Estimated by a model fitted to DFT

β-Ga2O3, Mo_Ga substitution paired with an extra, interstitial manganese atom by surrogate HSE06 -> defect-pair binding energy for Mo_Ga(0) + Mn_i(0) → Mo_Ga–Mn_i(0) 0.5 eV
WS2 (P63/mmc), Ta migration by the interstitial mechanism, bulk 2H, charge -1 by ML-predicted HSE06 -> migration barrier 1.48 eV
zinc-blende SiC, N atom occupying a C site next to a Co interstitial by ML-estimated HSE06 (remark: shallow levels aren't counted) -> +2/+1 thermodynamic level (from VBM) 2.05 eV
rutile GeO2, nearest-neighbor pair of a Ni_i interstitial and La on the Ge site by ML-predicted HSE06 (remark: shallow levels aren't counted) -> transition level above valence band (+1/0) 2.35 eV
monoclinic HfO2, C on the O sublattice next to P at a site normally held by Hf by ML-HSE06 (remark: shallow levels aren't counted) -> transition level for +3/-1 relative to the VBM 3 eV
α-quartz SiO2, K_Si-Zr_Si complex by estimated HSE06 (remark: shallow levels aren't counted) -> +2/+1 ionization level above the VBM 0.06 eV
zircon (ZrSiO4), Y on Zr's site next to interstitial Cr by ML-estimated HSE06 (remark: shallow levels aren't counted) -> transition level above valence band (-1/-2) 6.24 eV
bixbyite In2O3, Ta_In-Zr_In complex by ML-HSE06 -> binding energy (positive if they attract) (between neutral defects) -0.57 eV
wurtzite GaN, Si-on-N substitution as a nearest neighbour of C on the N sublattice by estimated HSE06 (remark: shallow levels aren't counted) -> +4/+2 level relative to the VBM 0.58 eV
HfSiO4 (I41/amd), +2 state of Fe on interstitial sites, zircon-type by surrogate HSE06 -> migration barrier 0.57 eV
silicon, Se_Si-H_i pair by ML-estimated HSE06 -> binding energy of the neutral pair 1.68 eV
YF3, diffusing Ta interstitials carrying total charge +5, orthorhombic by estimated r2SCAN -> rate-limiting migration barrier 2.61 eV
bulk hexagonal BN, Cl_N-C_i complex by ML-estimated HSE06 (remark: shallow levels aren't counted) -> +1/0 thermodynamic level below the CBM 2.44 eV
α-Al2O3 (R-3c), complex of a Cd_Al substitution and F at an O site by surrogate HSE06 -> Fermi-level-dependent binding energy at the valence band's top -0.06 eV
rhombohedral LaAlO3 (R-3c), one B atom in place of a host La atom immediately neighbouring the Si-on-Al substitution by surrogate HSE06 -> binding energy for all-neutral constituents 1.02 eV
wurtzite AlN (P63mc), substitutional Li on the Al site directly beside the O_i defect by ML-predicted HSE06 -> reaction energy gain for Li_Al(+1) + O_i(0) → Li_Al–O_i(+1) 1.79 eV